Machine-learning estimates, not calculations

matlockite-type lead fluorobromide (001) on a cubic cadmium selenide (110) substrate by estimated r2SCAN+rVV10 => work of interfacial separation 0.32 J/m²
titanium(0001) coating on calcium titanate (100) by estimated r2SCAN+rVV10 (remark: this method failed a lab check: a work of adhesion's change between two substrates) => work of separation (WoS) 2.78 J/m²
orthorhombic ruthenium diarsenide (101) on a cubic sodium fluoride (100) substrate by estimated r2SCAN+rVV10 => work of interfacial separation 0.42 J/m²
beryllium(0001) coating on vanadium disilicide (0001) by estimated r2SCAN+rVV10 (remark: this method has passed no lab check, and failed one on pairs that react) => work of separation (WoS) 2.89 J/m²
orthorhombic ZrPtGe(001) on a cubic magnesium silicide (111) substrate by estimated r2SCAN+rVV10 (remark: this method failed a lab check: work of separation) => work of interfacial separation 2.08 J/m²
hexagonal Zr₅Al₃C(0001) on a cubic zinc telluride (111)B substrate by estimated r2SCAN+rVV10 (remark: this method failed a lab check: work of separation) => work of interfacial separation 1.57 J/m²
tetragonal Ta₂Se(001) on a 3C-Ag(100) substrate by estimated r2SCAN+rVV10 => work of interfacial separation 0.92 J/m²
P6/mmm CoSn(0001) on P42/mnm IrO2(100) by estimated r2SCAN+rVV10 => work of interfacial separation 3.18 J/m²
Cd(0001) on Ti-ended Ti3SiC2(0001) (312 MAX structure) by estimated r2SCAN+rVV10 (remark: this method has passed no lab check, and failed one on pairs that react) => work of separation (WoS) 3.06 J/m²
monoclinic CuAl(112̄) on a hexagonal zirconium(0001) substrate by estimated r2SCAN+rVV10 => work of interfacial separation 3.43 J/m²
B2 YbIn(100) on a wurtzite-stannite Cu₂HgSiS₄(010) substrate by estimated r2SCAN+rVV10 (remark: this method failed a lab check: work of separation) => work of interfacial separation 1.71 J/m²
orthorhombic ruthenium diarsenide (101) on a tetragonal germanium dioxide (100) substrate by estimated r2SCAN+rVV10 => work of interfacial separation 0.79 J/m²
B2 PrHg(100) on a hexagonal Ru₇B₃(0001) substrate by estimated r2SCAN+rVV10 => work of interfacial separation 4.2 J/m²
I41md NbP(001) on Cmcm ZrSi(010) by estimated r2SCAN+rVV10 => work of interfacial separation 3.89 J/m²
tetragonal CoPt(100) on a tetragonal Sr₃Ti₂O₇(001) substrate by estimated r2SCAN+rVV10 (remark: this method failed a lab check: work of separation) => work of interfacial separation 1.82 J/m²
tetragonal Ta₃B₂(111) on a body-centered cubic tungsten(110) substrate by estimated r2SCAN+rVV10 => work of interfacial separation 5.59 J/m²
P-3m1 Ti2O(0001) on I-42d CuBSe2(101) by estimated r2SCAN+rVV10 (remark: this method failed a lab check: work of separation) => work of interfacial separation 2.96 J/m²
cubic titanium carbide (100) on a tetragonal InGaSb₂(001) [zincblende (100)] substrate by estimated r2SCAN+rVV10 (remark: this method failed a lab check: work of separation) => work of interfacial separation 1.14 J/m²
titanium disilicide (010) [Fddd] on a tetragonal niobium phosphide (001) substrate by estimated r2SCAN+rVV10 => work of interfacial separation 4.01 J/m²
potassium(110) coating on Al-terminated aluminum diboride (0001) by estimated r2SCAN+rVV10 (remark: this method has passed no lab check, and failed one on pairs that react) => work of separation (WoS) 0.81 J/m²
indium monoselenide (0001) [P6₃/mmc] on a rhombohedral cadmium chloride (0001) substrate by estimated r2SCAN+rVV10 => work of interfacial separation 0.23 J/m²
cubic thorium mononitride (111) on a cubic ScAuSn(110) substrate by estimated r2SCAN+rVV10 (remark: this method failed a lab check: work of separation) => work of interfacial separation 2.71 J/m²
orthorhombic Sr₃GeO(100) on an orthorhombic germanium monosulfide (001) substrate by estimated r2SCAN+rVV10 => work of interfacial separation 1.4 J/m²
orthorhombic nickel germanide (001) on a cubic cadmium sulfide (110) substrate by estimated r2SCAN+rVV10 (remark: this method failed a lab check: work of separation) => work of interfacial separation 0.95 J/m²
Fm-3m VN(100) on P-3m1 CaZn2P2(0001) by estimated r2SCAN+rVV10 (remark: this method failed a lab check: work of separation) => work of interfacial separation 0.93 J/m²
cubic dititanium carbide (110) on a CsCl-type VTc(100) substrate by estimated r2SCAN+rVV10 => work of interfacial separation 5.03 J/m²
cubic iron(110) on a loellingite iron diarsenide (010) substrate by estimated r2SCAN+rVV10 (remark: this method failed a lab check: work of separation) => work of interfacial separation 2.71 J/m²
tetragonal tantalum arsenide (101) on a rhombohedral sodium yttrium sulfide (0001) substrate by estimated r2SCAN+rVV10 (remark: this method failed a lab check: work of separation) => work of interfacial separation 0.45 J/m²
tetragonal pentaniobium trisilicide (110) on a 3C-Ag(111) substrate by estimated r2SCAN+rVV10 => work of interfacial separation 2.71 J/m²
platinum(001) coating on Zr-terminated calcium zirconate (010) by estimated r2SCAN+rVV10 (remark: this method failed a lab check: a work of adhesion's change between two substrates) => work of separation (WoS) 1.85 J/m²
hexagonal chromium aluminum carbide (0001) on a NaCl-type indium monotelluride (100) substrate by estimated r2SCAN+rVV10 => work of interfacial separation 2.5 J/m²
cubic ZrMo₂(110) on a hexagonal tantalum diboride (101̄1) substrate by estimated r2SCAN+rVV10 => work of interfacial separation 4.18 J/m²